Estimates, from a fitted model

Columns: ML-estimated hardness [GPa]; ML-estimated volume modulus [gigapascals]; ML-estimated heat of formation [eV/atom]; ML-estimated volume per atom [Å³ per atom]
LaV$_{0.3}$Cr$_{0.7}$S$_3$: 3.63, 90, -1.7, 19.9
In$_{0.3}$Al$_{0.7}$Sb: 3.50, 54, -0.22, 30
Ta$_2$TcBr$_{14}$: 0.98, 11, -0.9, 31
Pd2.84Au0.16Pb: 2.52, 140, -0.30, 16.5
Li$_{0.0188}$N$_{0.9212}$W: 19.8, 390, -0.28, 10.4
As$_{0.3}$Ni$_{0.006}$P$_{0.7}$Pt$_{0.006}$Rh$_{0.978}$Ru$_{0.026}$: 8.5, 190, -0.65, 14.2
In$_6$Ni$_3$Os$_2$Se$_{16}$: 2.58, 48, -0.45, 23
Al$_4$GeC$_4$: 9.7, 170, -0.15, 11.7
Ti$_{0.4}$W$_{0.6}$C: 29.8, 350, -0.51, 10.3
EuNdAgS$_3$: 1.89, 57, -1.9, 24
Cs3Cd2GaGe2As6: 2.92, 27, -0.42, 29
NdGa$_6$: 3.55, 71, -0.37, 19.7
Ta$_4$FeC$_3$ (space group P6$_3$/mmc, #194): 11.3, 280, -0.55, 12.1
TiS2C2: 2.98, 27, -0.48, 17.6
Nb$_{3.98}$Ge$_{0.02}$: 0.87, 170, -0.04, 18.1
Ti1.08Nb0.675Gd0.225Cr4.02: 8.5, 180, -0.02, 14.4
Rb$_3$GePS$_7$: 1.39, 17, -1.0, 28
Hf0.9Ta0.1C0.97: 27.8, 250, -1.1, 12.6
ScBr$_3$ (space group Pm-3m, #221): 0.88, 17, -2.0, 31
PrB$_2$: 11.6, 140, -0.56, 13.3
MoMn4SiB2: 12.3, 190, -0.40, 10.6
Ge0.25Sn0.75: 2.86, 52, 0.00, 31
Pr$_2$HoTaO$_7$: 8.3, 140, -3.7, 14.0
Tl$_3$CoAs$_3$O$_9$: 2.27, 50, -1.3, 16.0
BaO$_6$: 1.66, 24, -0.8, 15.7
Ir$_{0.8}$Pd$_{0.2}$: 1.71, 310, 0.04, 14.2
Ge$_2$Zr$_3$: 7.7, 130, -0.9, 19.4
BaSmAgS3 (space group Cmcm): 2.25, 54, -1.9, 25
Cr3B2 (space group Pnma): 15.7, 270, -0.38, 9.3
B$_{1.1}$Rh$_{0.99}$In$_{0.01}$: 15.6, 260, -0.41, 10.0
VFeCoGe: 7.8, 200, -0.31, 12.0
GaPd$_{0.1}$Ag$_{0.9}$: 2.97, 90, -0.12, 16.9